Every entry in this file is a machine-learned estimate of what the listed functional would return, not a calculated or measured result. Some random noise has been added.

The ML-predicted HSE06 data give the pairing energy (neutral defects, > 0 is attractive) for Ca on Al's site next to F on As's site in zinc-blende AlAs (F-43m) as 2.9 eV.
Next is W(110) in contact with C-terminated W2C(110) across an interface containing 13.8 atoms of sulfur per square nanometre (remark: not checked against measurements), where ML-predicted r2SCAN puts the interfacial work of separation (both surfaces relaxed, impurity retained by the one that binds it more strongly) at 1.0 J/m2.
The relaxed work of separation (cost per unit area of detaching the film, with the impurity on the more favourable face) for the TiN(001)-on-C49-structured TiSi2(001) interface carrying 12.7 atoms/nm² of fluorine (remark: this method has passed no lab check, and failed one on pairs that react), according to ML-predicted r2SCAN+rVV10, is about 1.4 J/m2.
The ML-predicted HSE06 functional places the binding energy of the complex (positive means attraction) for neutral pair from neutral constituents for the molybdenum-sulfur pair (Moᵢ–Sᵢ) in α-germanium at 0.7 eV.
With exchange and correlation described by ML-predicted r2SCAN, the dopant segregation energy (best interface site relative to the semiconductor interior, negative if the interface is preferred) for a single molybdenum interstitial sitting between the Gd film and the SiGe(100) surface (remark: an idealized interface) is about -4.3 eV.
